Properties predicted by machine learning.

We ran ML-r²SCAN on a trigonal Ca6N3ICl2(0001) slab (No. 164) and found that its VBM depth below vacuum is 5.6 eV.

When a triclinic C38H16Cl8O4S4(1-12) slab (No. 2) is calculated with ML-r²SCAN+rVV10, the VBM depth below vacuum is 5.4 eV.

We ran ML-r²SCAN on an orthorhombic NaZnSnAs(100) slab (No. 19) and found that its VBM depth below vacuum is 3.5 eV.

When an orthorhombic Al4SiC4(101) slab (No. 58) is calculated with ML-r²SCAN, the VBM depth below vacuum is 4.2 eV.

When a monoclinic indium orthovanadate(20-1) slab (No. 14) is calculated with ML-r²SCAN, the VBM depth below vacuum is 8.0 eV.

When a monoclinic LiGa(SO4)2(001) slab (No. 12) is calculated with ML-r²SCAN, the VBM depth below vacuum is 7.1 eV.

We ran ML-r²SCAN+rVV10 on a tetragonal AgBSiSe4(100) slab (No. 82) and found that its VBM depth below vacuum is 5.9 eV.

When an orthorhombic calcium manganate(121) slab (No. 74) is calculated with ML-r²SCAN+U+rVV10, the VBM depth below vacuum is 6.5 eV.